# Approximate values from a learned model for known or invented materials (not calculations)

When Tl2TeI2Br4 (C2/m) is calculated with ML-r²SCAN+SOC, the CB spin-splitting coefficient α is 0.000 eV Å.

We ran ML-r²SCAN+SOC on C12H12AgV3O5 (No. 2) and found that its CB spin-splitting coefficient α is 0.000 eV Å.

We ran ML-r²SCAN+SOC on ordered Rb0.5Na0.5YO2 (No. 63) and found that its CB spin-splitting coefficient α is 0.000 eV Å.

When Be2 Ca1 Sb2 (No. 164) is calculated with ML-r²SCAN+SOC, the CB spin-splitting coefficient α is 0.000 eV Å.

When Ca1 O5 Ti2 (No. 63) is calculated with ML-r²SCAN+SOC, the CB spin-splitting coefficient α is 0.000 eV Å.

When Ge10H12Br8N2S (C2/c) is calculated with ML-r²SCAN+SOC, the CB spin-splitting coefficient α is 0.000 eV Å.

We ran ML-r²SCAN+SOC on Ac2 Ag5 La3 Se15 Sn5 (No. 2) and found that its CB spin-splitting coefficient α is 0.000 eV Å.

We ran ML-r²SCAN+SOC on H2 Li1 Mg3 O12 P3 (No. 15) and found that its CB spin-splitting coefficient α is 0.000 eV Å.

When Au2 O8 S2 U1 (No. 14) is calculated with ML-r²SCAN+SOC, the CB spin-splitting coefficient α is 0.000 eV Å.

When Ba3In3N5 (I41md) is calculated with ML-r²SCAN+SOC, the CB spin-splitting coefficient α is 0.089 eV Å.

We ran ML-r²SCAN+SOC on Ge3 N6 Sc2 (No. 167) and found that its CB spin-splitting coefficient α is 0.000 eV Å.

When As2 Ca1 Ni1 O7 (No. 2) is calculated with ML-r²SCAN+SOC, the CB spin-splitting coefficient α is 0.000 eV Å.

When Ag2 Hf1 Rh2 S6 (No. 12) is calculated with ML-r²SCAN+SOC, the CB spin-splitting coefficient α is 0.000 eV Å.

When Rb4Nb6Ag3Cl12F19 (R-3) is calculated with ML-r²SCAN+SOC, the CB spin-splitting coefficient α is 0.000 eV Å.

We ran ML-r²SCAN+SOC on Na2AgScF6 (R3) and found that its CB spin-splitting coefficient α is 0.043 eV Å.

We ran ML-r²SCAN+SOC on RbCaYCl6 (P-31c) and found that its CB spin-splitting coefficient α is 0.000 eV Å.

When C18H18GeSn (No. 2) is calculated with ML-r²SCAN+SOC, the CB spin-splitting coefficient α is 0.000 eV Å.

We ran ML-r²SCAN+SOC on Na4Y3AlSn2O12 (I-4m2) and found that its CB spin-splitting coefficient α is 0.032 eV Å.

When RbNb4Cl11 (Pmma) is calculated with ML-r²SCAN+SOC, the CB spin-splitting coefficient α is 0.000 eV Å.

When Ag3 As6 Ge5 (No. 217) is calculated with ML-r²SCAN+SOC, the CB spin-splitting coefficient α is 0.093 eV Å.

When Li1 Lu1 Mo3 O8 (No. 186) is calculated with ML-r²SCAN+SOC, the CB spin-splitting coefficient α is 0.071 eV Å.

We ran ML-r²SCAN+SOC on Rb5LiO3 (P2/m) and found that its CB spin-splitting coefficient α is 0.000 eV Å.

When Ag1 Fr2 I6 Lu1 (No. 225) is calculated with ML-r²SCAN+SOC, the CB spin-splitting coefficient α is 0.000 eV Å.

When Bi1 Ga1 Rh2 S6 (No. 11) is calculated with ML-r²SCAN+SOC, the CB spin-splitting coefficient α is 0.000 eV Å.

We ran ML-r²SCAN+SOC on Ag1 Bi1 S2 (No. 1) and found that its CB spin-splitting coefficient α is 1.089 eV Å.

We ran ML-r²SCAN+SOC on C12H11ClN2O (No. 4) and found that its CB spin-splitting coefficient α is 0.061 eV Å.

When BaAl4Se7 (Pmn21) is calculated with ML-r²SCAN+SOC, the CB spin-splitting coefficient α is 0.071 eV Å.

We ran ML-r²SCAN+SOC on Ca1 O4 Rb1 V1 (No. 11) and found that its CB spin-splitting coefficient α is 0.000 eV Å.

When Ca3Be4P4F2 (I4/mmm) is calculated with ML-r²SCAN+SOC, the CB spin-splitting coefficient α is 0.000 eV Å.

We ran ML-r²SCAN+SOC on C15H16FNO2Se (No. 2) and found that its CB spin-splitting coefficient α is 0.000 eV Å.

We ran ML-r²SCAN+SOC on Br1 Cd5 O12 P3 (No. 176) and found that its CB spin-splitting coefficient α is 0.000 eV Å.

When Al4 Ba1 Ge1 Te8 (No. 5) is calculated with ML-r²SCAN+SOC, the CB spin-splitting coefficient α is 0.267 eV Å.